Surrogate-model predictions

Crystal & Functional & Remark & Work of separation [J/m²] \\
\hline
La(001) bonded to SiO2(110) (rutile structure) & surrogate r²SCAN+rVV10 & this method failed a lab check: a work of adhesion's change between two substrates & 1.7 \\